Surrogate-model predictions

monoclinic HfO2 (P21/c), Se on O's site next to Sr on Hf's site
functional: surrogate DFT-HSE06
remark: shallow levels aren't counted
trap level E$_{t}$ − E$_{v}$ (0/2-): 2.45 eV